{"formula": "Ag2 Cu1 S4 Sb1", "sg": "#121", "case": "neutral Va_{Ag}, silver-rich environment", "xc": "ML-r2SCAN+rVV10", "defect formation energy [eV]": 0.50}